A fitted model's guesses for known or invented materials:

With ML-hybrid DFT (HSE06), we obtain for tetragonal Rb2AsCl5 (space group I4mm) an optical permittivity ε_opt of 2.89.
Calculations on orthorhombic ZnBeS2 (space group Pmc2_1) with ML-DFT (r2SCAN) yield an optical permittivity ε_opt of 5.16.
With ML-r2SCAN and HSE06, we obtain for trigonal CsNa2Lu(PO4)2 (space group P-3m1) an optical permittivity ε_opt of 2.57.
With ML-r2SCAN+U and HSE06, we obtain for monoclinic Li3FrF6 (space group C2/m) an optical permittivity ε_opt of 2.29.